orthorhombic AcCuO2 (Pnma) by ML-r2SCAN => optical dielectric constant calculated with r2SCAN 4.81